Properties predicted by machine learning for possibly hypothetical materials (not simulated directly)

According to ML-r2SCAN with HSE06's shift, a-Hf–Al–Ta–Zr–O (15.3 at.% Hf, 8.8 at.% Al, 5.1 at.% Ta, 4.8 at.% Zr and 66 at.% O) (remark: a learned potential made the glass; this method failed a lab check) has a refractive index at 633 nm of 2.035.